Compound, Space group, System, Theory, Specific surface energy [J/m²]
Li5Ta3O10, P-1, (11-1) surface, ML-r2SCAN meta-GGA, 0.83